| compound | space group | case | functional | remark | result |
|---|---|---|---|---|---|
| Rb6Se2S | I4/mmm | - | ML-hybrid DFT (HSE06) | - | estimated band gap E_g 2.52 eV |
| Ta (100)/h-BN monolayer junction | - | - | ML-r2SCAN+rVV10 with HSE06 band edges | this method failed a lab check | electron injection barrier 1.68 eV |
| Ga3B4 | Immm | (001) surface | ML-DFT (r2SCAN) | - | vacuum work function 4.29 eV |
| Rh3Te2 on AlGaSb2(110) | - | - | ML-DFT (r2SCAN) | - | interfacial energy -0.09 J m⁻² |
| V2B3 in contact with c-BN (110) | - | - | ML-r2SCAN with HSE06 band edges | this method failed a lab check | electron injection barrier 3.11 eV |
| krieselite (Al2GeO4F2) | - | substitutional lanthanum impurity at the aluminum site (LaAl) | ML-r2SCAN with HSE06 band edges | further charges may be stable | charge-state transition level (0/-1) referenced to the VBM 6.31 eV |
| Sr2EuSbO6 | P21/c | - | ML-DFT (r2SCAN) | without LO-TO splitting | ω_max(Γ) 699 cm^-1 |
| ZnGa2SnP4 | I-4 | - | ML-DFT (r2SCAN) | - | ion-clamped dielectric constant (r²SCAN) 10.0 |
| 54.6SiO2–36.1TeO2–9.3Al2O3 glass (mol%) | - | - | ML-DFT (r2SCAN) | a learned potential made the glass | formation energy -2.47 eV atom⁻¹ |
| KLaO2 (0001) (R-3m) with an AlP (110) (F-43m) overlayer, lattice match 4 | - | - | ML-r2SCAN+rVV10 | this method failed a lab check | interfacial work of separation 0.26 J m⁻² |
| IrSnBr3 | R-3 | - | ML-r2SCAN+rVV10 | - | m_h* 1.92 mₑ |
| Sr3O2(SO4) | P21/m | - | ML-PBEsol+U | - | optical dielectric constant 3.08 |
| RbAg2ZnF5 | Immm | - | ML-DFT (r2SCAN) | - | estimated band gap E_g 1.81 eV |
| Ca3In4O8 | I4/mmm | - | ML-DFT (r2SCAN) | - | free-carrier plasma frequency 3.08 eV |
| Ta3Mn7In7Co14N9 | C2/m | - | ML-DFT (r2SCAN) | - | shear modulus 82 GPa |
| Fm-3m Al(100) on R-3 CaSnO3(01-12) | - | - | ML-r2SCAN+rVV10 with HSE06 band edges | this method failed a lab check | electron injection barrier 0.44 eV |
| Im-3m Nb(110) on Fm-3m PbF2(110) | - | - | ML-r2SCAN+rVV10 with HSE06 band edges | this method failed a lab check | electron injection barrier 1.77 eV |
| ThSi | I41/amd | - | ML-r2SCAN+rVV10, quasi-harmonic to first order | - | r2SCAN-calculated average linear thermal expansivity at T = 300 K 8.1 10⁻⁶/K |
| K2LaSbTe4 | P2/m | substitutional barium impurity at the potassium site (BaK), in the growth that favours it most | ML-r2SCAN with HSE06 band edges | further charges may be stable | formation energy with the Fermi level at midgap 0.03 eV |
| LiBrF6 | C2/m | - | ML-r2SCAN+rVV10 | - | bulk modulus 25.6 GPa |
| Cs2MgCl4 | I4/mmm | substitutional rhodium impurity at the magnesium site (RhMg) | ML-r2SCAN with HSE06 band edges | further charges may be stable | charge-state transition level (0/-1) referenced to the VBM 4.59 eV |
| SrGa6 (100) surface | Pm-3m | - | ML-DFT (r2SCAN) | - | surface energy per unit area 0.75 J m⁻² |
| MgYAgS3 | P21/m | at 300 K | ML-r2SCAN+rVV10 | - | κ_lat without phonon-isotope scattering 1.17 W m-1 K-1 |
| CuV2O6 | P1 | - | ML-r2SCAN+U | without LO-TO splitting | ω_max(Γ) 970 cm^-1 |